Hf3Pd/a-HfO2 gate stack
functional: ML-DFT-r2SCAN
remark: a learned potential made the glass; this method failed a lab check
WF_eff: 3.5 eV

crystalline Ni3Ti/a-Al2O3 gate stack
functional: ML-DFT-r2SCAN
remark: a learned potential made the glass; this method failed a lab check
WF_eff: 4.2 eV

crystalline HfLu/a-Al2O3 gate stack
functional: ML-DFT-r2SCAN
remark: a learned potential made the glass; this method failed a lab check
WF_eff: 3.4 eV

Cu3Be/a-Al2O3 gate stack
functional: ML-DFT-r2SCAN
remark: a learned potential made the glass; this method failed a lab check
WF_eff: 4.1 eV

PdHf on amorphous HfO2
functional: ML-DFT-r2SCAN
remark: a learned potential made the glass; this method failed a lab check
WF_eff: 3.6 eV

CdSi/a-Al2O3 gate stack
functional: ML-DFT-r2SCAN
remark: a learned potential made the glass; this method failed a lab check
WF_eff: 4.0 eV

Si3Tl/a-ZrO2 gate stack
functional: ML-DFT-r2SCAN
remark: a learned potential made the glass; this method failed a lab check
WF_eff: 3.9 eV

LaAu/a-Al2O3 gate stack
functional: ML-DFT-r2SCAN
remark: a learned potential made the glass; this method failed a lab check
WF_eff: 3.4 eV

crystalline Hf3AlC4 on amorphous SiO2
functional: ML-DFT-r2SCAN
remark: a learned potential made the glass; this method failed a lab check
WF_eff: 3.7 eV

Au3Fe/a-Al2O3 gate stack
functional: ML-DFT-r2SCAN
remark: a learned potential made the glass; this method failed a lab check
WF_eff: 4.8 eV

crystalline Al3TaN4 on amorphous ZrO2 with 4.5 O/nm² between them
functional: ML-DFT-r2SCAN
remark: a learned potential made the glass; this method failed a lab check
WF_eff: 3.8 eV

CoTc/a-ZrO2 gate stack
functional: ML-DFT-r2SCAN
remark: a learned potential made the glass; this method failed a lab check
WF_eff: 4.3 eV

crystalline Sr/a-Al2O3 gate stack, with 7 interfacial O atoms per nm²
functional: ML-DFT-r2SCAN
remark: a learned potential made the glass; this method failed a lab check
WF_eff: 3.2 eV

largely disordered TiZn on amorphous Al2O3
functional: ML-DFT-r2SCAN
remark: a learned potential made the glass; this method failed a lab check
WF_eff: 3.8 eV

Re/a-HfO2 gate stack
functional: ML-DFT-r2SCAN
remark: a learned potential made the glass; this method failed a lab check
WF_eff: 4.1 eV

Pb3Tc/a-Al2O3 gate stack
functional: ML-DFT-r2SCAN
remark: a learned potential made the glass; this method failed a lab check
WF_eff: 4.1 eV

Mn3Lu/a-Al2O3 gate stack, with 7 interfacial O atoms per nm²
functional: ML-DFT-r2SCAN
remark: a learned potential made the glass; this method failed a lab check
WF_eff: 3.8 eV

La3Au on amorphous ZrO2
functional: ML-DFT-r2SCAN
remark: a learned potential made the glass; this method failed a lab check
WF_eff: 3.6 eV

crystalline Hf3Ti/a-Al2O3 gate stack
functional: ML-DFT-r2SCAN
remark: a learned potential made the glass; this method failed a lab check
WF_eff: 3.6 eV

IrY on amorphous ZrO2
functional: ML-DFT-r2SCAN
remark: a learned potential made the glass; this method failed a lab check
WF_eff: 3.6 eV

AgSi/a-Al2O3 gate stack, with 4.5 interfacial O atoms per nm²
functional: ML-DFT-r2SCAN
remark: a learned potential made the glass; this method failed a lab check
WF_eff: 4.5 eV

ScZn/a-SiO2 gate stack
functional: ML-DFT-r2SCAN
remark: a learned potential made the glass; this method failed a lab check
WF_eff: 3.5 eV

largely disordered Y3Mo on amorphous HfO2
functional: ML-DFT-r2SCAN
remark: a learned potential made the glass; this method failed a lab check
WF_eff: 3.3 eV

VW/a-Al2O3 gate stack
functional: ML-DFT-r2SCAN
remark: a learned potential made the glass; this method failed a lab check
WF_eff: 3.9 eV